Surrogate-model predictions

| Crystal | Symmetry | System | Method | Migration barrier [eV] |
|---|---|---|---|---|
| In2O3 | Ia-3 | Se migration by the interstitial mechanism, bixbyite, charge +2 | ML-predicted HSE06 | 1.4 |